La₃Pt₄Zn₇ intermetallic (#71) was studied in ML-r2SCAN, where its predicted bandgap equals 0.00 eV.
the ordered Ta₀.₅Nb₀.₅Ni₇(0 0 1) surface (#123) was studied in ML-r2SCAN, where its work function Φ equals 4.68 eV.
Within ML-HSE06, Cl on O's site in Cu2CdGeTe3O (Cm) (remark: further charges may be stable) is found to have a (0/+1) defect level above the top of the valence band of 0.55 eV.
barium strontium zinc sulfide (BaSr₂Zn₉S₁₂) (#152) was studied in ML-r2SCAN+rVV10, where its formation energy from the elements equals -1.31 eV/atom.
Within ML-r2SCAN, calcium zirconium nitride (CaZr₄N₆) (#63) is found to have a me* of 0.76 m_e.
The (010) surface of LiLa2In3CO9 (P-1) (from the bulk band edges) was studied in ML-r2SCAN, where its valence band maximum below the vacuum level equals 5.61 eV.
Within ML-r2SCAN, MnPtSi2 (Pmn21) is found to have a formation energy from the elements of -0.47 eV/atom.
Within ML-r2SCAN, bismuth aluminum sulfide (BiAl₂S₄) (#126) is found to have a me* of 3.6 m_e.
Na–Zr–Sc–Al–O–N glass (20 at.% Na, 13.5 at.% Zr, 8 at.% Sc, 8.5 at.% Al, 27.1 at.% O and 23 at.% N) was studied in ML-r2SCAN+rVV10 (remark: a learned potential made the glass), where its per-atom formation energy equals -2.21 eV/atom.
a 4H-SiC channel with an amorphous Ga₀.₈Ba₀.₂O₁.₄ dielectric was studied in ML-r2SCAN with hybrid band edges (remark: a learned potential made the glass; this method failed a lab check), where its CBM of Ga₀.₈Ba₀.₂O₁.₄ relative to 4H-SiC equals -0.60 eV.
The (01-13) surface of Ta2C (P3m1) was studied in ML-r2SCAN, where its surface energy equals 3.12 J/m².
Within ML-r2SCAN, barium magnesium copper fluoride (Ba₄Mg₆Cu₅F₃₀) (#131) is found to have a formation energy from the elements of -3.28 eV/atom.
Within ML-r2SCAN with hybrid band edges, a SiGe₃ channel with an amorphous Al₀.₆Hf₀.₄O₁.₇ dielectric (remark: a learned potential made the glass; this method failed a lab check) is found to have a CBM of Al₀.₆Hf₀.₄O₁.₇ relative to SiGe₃ of 2.53 eV.
The (3 0 1) surface plane of La₂Cu₂Al intermetallic (#127) was studied in ML-r2SCAN, where its work function Φ equals 3.02 eV.
Within ML-r2SCAN with HSE06 band edges, the NbPtSi/β-Ga₂O₃(010) interface (remark: this method failed a lab check) is found to have an n-SBH of 0.45 eV.
Within ML-HSE06, P on Al's site in InAlP2 (P-4m2) (remark: further charges may be stable) is found to have a (0/+1) defect level above the top of the valence band of 1.31 eV.
Within ML-HSE06, a Si-on-As substitution (Si_As) in LiSrAsS₃ (#14) (remark: further charges may be stable) is found to have a (0/+1) defect level above the top of the valence band of 1.31 eV.
Within ML-r2SCAN, amorphous ZrO₂ with an OsV metal gate (remark: a learned potential made the glass; this method failed a lab check) is found to have a gate electrode EWF of 4.18 eV.
Within ML-DD-RSH-CAM, a Ba-on-Cs substitution (Ba_Cs) in cesium sodium telluride (CsNaTe) (#129) (remark: further charges may be stable) is found to have a (0/+1) defect level above the top of the valence band of 3.71 eV.
Within ML-r2SCAN+rVV10, ordered Zn₀.₅Hg₀.₅Te₀.₂₅Se₀.₅S₀.₂₅ (#5) (300 K) is found to have a kL (no isotope scattering) of 0.76 W/m·K.
Within ML-r2SCAN+rVV10, bilayer CaAsSe₃ (remark: this method failed a lab check) is found to have an ideal work of separation of 0.248 J/m².
Within ML-r2SCAN+rVV10, CuZn(110) bonded to NiGe(210) (remark: this method failed a lab check) is found to have a work of separation W_sep of 2.36 J/m².
bilayer Ta₂Pd₃O₅ was studied in ML-r2SCAN+rVV10 (remark: this method failed a lab check), where its ideal work of separation equals 0.472 J/m².
rubidium lead bismuth fluoride (RbPbBiF₆) (#8) was studied in ML-r2SCAN+U (remark: without LO-TO splitting), where its highest optical phonon frequency at Γ equals 405 1/cm.
BeIn2S4 (I-42m) was studied in ML-r2SCAN+rVV10, where its κL (avg., isotopically pure, 300 K, r2SCAN-BTE) equals 10.3 W/m·K.
The (10-13) surface of Ba3P2Se8 (P-3m1) was studied in an ML model of the study of adsorption in HSE06 (starting from r2SCAN+rVV10's structures), where its HSE06-calculated oxygen adsorption energy ΔE_O equals 1.34 eV.
potassium yttrium iron chloride (KYFeCl₆) (#5) was studied in ML-r2SCAN+U+rVV10, where its hole effective mass mp* equals 25.0 m_e.
Within ML-r2SCAN+rVV10, RbPaNb2O8 (P2/c) is found to have a compression modulus of 70 GPa.
Within ML-r2SCAN, ZrGe on CdZnTe2(001) is found to have a γ_int of 0.54 J/m².
Within ML-r2SCAN, cesium barium protactinium oxide (Cs₂BaPa₂O₇) (#139) is found to have a formation energy from the elements of -3.30 eV/atom.
Within ML-r2SCAN+rVV10 with HSE06 band edges, Fm-3m NdSb(100) on Fm-3m PbS(111) (remark: this method failed a lab check; 4f levels left out) is found to have an n-SBH of 0.14 eV.
Within ML-r2SCAN, Sc₂Ag₅Zn intermetallic (#63) is found to have a plasma energy of 3.64 eV.